At the ML-HSE06 + spin-orbit coupling level, a Ga$_{0.5}$In$_{0.5}$Sb/Al$_{0.875}$Ga$_{0.125}$As$_{0.3125}$Sb$_{0.6875}$ heterostructure on a (110) In$_{0.125}$Ga$_{0.875}$Sb substrate (remark: this method failed a lab check) shows a VBM of the first layer relative to the second layer of 0.60 eV.
At the ML model of a dielectric-dependent hybrid + spin-orbit coupling level, a BaGeO$_{3}$/PbTiO$_{3}$ heterostructure on a (001) GdScO$_{3}$ substrate (remark: this method failed a lab check) shows a CBM of the second layer relative to the first layer of 1.58 eV.
At the ML-r2SCAN level, Ni$_{38}$Si$_{20}$B$_{42}$ glass (remark: a learned potential made the glass; the modulus is about 15% above a fully relaxed glass's) shows an E-modulus of 166 GPa.
According to ML-r2SCAN, ordered Ge$_{0.5}$Si$_{0.5}$As in Pm has an ion-clamped dielectric constant (r²SCAN) of 7.92.
At the ML-r2SCAN level, platinum in rhodium at 400 K shows a GB segregation free energy of -0.23 eV.
At the ML model of the study of adsorption in HSE06+D4 (starting from r²SCAN's structures) level, the (10$\bar{1}$) surface plane of Ga$_{2}$S$_{3}$ in P2$_{1}$/c shows a ΔE$_{ads}$ of O (HSE06-D4) of 2.06 eV.
At the ML model of a dielectric-dependent hybrid + spin-orbit coupling level, an YLuO$_{3}$/SrTiO$_{3}$ heterostructure on a (001) AgNbO$_{3}$ substrate (remark: this method failed a lab check) shows a CBM of the second layer relative to the first layer of -3.14 eV.
According to ML-r²SCAN on a learned potential's paths, Cu hopping between interstitial positions in Cu$_{3}$ScS$_{4}$ in I$\bar{4}$2m (path: the easiest) has an activation barrier for hopping of 0.20 eV.
According to ML-r²SCAN with hybrid band edges, the SiGe–Hf$_{0.9}$Si$_{0.1}$O$_{1.45}$N$_{0.36}$ interface (remark: a learned potential made the glass; this method failed a lab check) has a conduction-band offset ΔE$_{c}$ (barrier for electrons) of 1.71 eV.
According to ML-r2SCAN, YCr3SbP in Cccm has an orientation-averaged linear expansion coefficient α(300 K) of 13.0 ppm/°C.
According to ML-r²SCAN, quasi-harmonic to first order, AlRhN$_{2}$ in R$\bar{3}$m has a r2SCAN-calculated average linear thermal expansivity at T = 300 K of 5.4 ppm/°C.
According to ML-r2SCAN, the (20$\bar{1}$) surface plane of Ag$_{2}$HgGeSe$_{2}$S$_{2}$ in C2 has a surface energy of 0.28 J m⁻².
According to ML-r2SCAN, ZnAlF5 in C2/c has a hole effective mass of 4.4 mₑ.
According to ML-r²SCAN+rVV10, orthorhombic perovskite-structured NaTaO$_{3}$ (120) with a Cr (110) overlayer (remark: this method failed a lab check) has a separation work of 1.66 J m⁻².
According to ML-r²SCAN+rVV10, SrHBr (001) (P4/nmm) grown on BaB$_{2}$Se$_{6}$ (001) (Cmce) (remark: this method failed a lab check) has an ideal work of separation (W$_{sep}$) of 0.20 J m⁻².
According to ML-r2SCAN, Cs$_{2}$MgBr$_{2}$F$_{2}$ in I4/mmm has a shear modulus of elasticity of 10.4 GPa.
According to ML-r²SCAN+rVV10 with HSE06 band edges, interstitial In in LaIn$_{3}$S$_{6}$ in P2$_{1}$/m (remark: further charges may be stable) has a trap level E$_{t}$ − E$_{v}$ (0/+) of 1.97 eV.
At the ML-PBEsol level, the (111) surface of Zr4Re7P2Y2 in Cmm2 shows a surface energy of 2.42 J m⁻².
At the ML-r²SCAN+rVV10 level, Sc$_{3}$PSb$_{2}$ in Immm shows a K$_{0}$ of 80 GPa.
According to ML-HSE06, K2CuSe4 in Imma has a predicted energy gap of 0.04 eV.
According to ML-r2SCAN, La3Ti2Ni2B2Ru3N2 in I4/mmm (remark: without LO-TO splitting) has an ω$_{max}$(Γ) of 787 cm-1.
According to ML-r²SCAN+rVV10 with HSE06 band edges, lithiophosphate-structured Li$_{3}$PO$_{4}$ (110) with a CuPd (110) overlayer has a φ$_{Bn}$ of 4.96 eV.
According to ML-r2SCAN, the (111) surface plane of Er$_{6}$Zn$_{23}$ in Fm$\bar{3}$m has a work function φ of 3.91 eV.
At the ML-r²SCAN+rVV10 with HSE06 band edges level, the Re (10$\bar{1}$0)/MoS$_{2}$ monolayer contact (remark: this method failed a lab check) shows a φ$_{Bn}$ of 0.74 eV.